{"formula": "Ca₄Fe₅In(01-12)", "sg": "R-3m", "xc": "ML-r2SCAN", "work function [eV]": 2.89}
{"formula": "Nb₃Ru(001)", "sg": "Cmcm", "xc": "ML-r2SCAN", "surface energy [J/m²]": 2.51}
{"formula": "amorphous Si57Mg31Ge12 oxide", "xc": "ML-r2SCAN with HSE06's shift", "remark": "a learned potential made the glass; this method failed a lab check", "estimated Tauc gap [eV]": 5.43}
{"formula": "GaN with a Ge₀.₆Zn₀.₄O₁.₃ overlayer", "xc": "ML-r2SCAN with hybrid band edges", "remark": "a learned potential made the glass; this method failed a lab check", "electron barrier [eV]": 0.47}
{"formula": "Li2FeCO4", "sg": "Pnma", "xc": "ML-r2SCAN+U", "bulk modulus [GPa]": 81}
{"formula": "ScFe₂Ga/Ge(111) Schottky contact", "xc": "ML-r2SCAN with HSE06 band edges", "remark": "this method failed a lab check", "electron barrier [eV]": 0.35}
{"formula": "KMn₄BeAs₄", "sg": "Immm", "xc": "ML-r2SCAN", "hole mass [m_e]": 1.30}
{"formula": "β-indium iodate", "xc": "ML-r2SCAN+rVV10", "hole mass [m_e]": 6.7}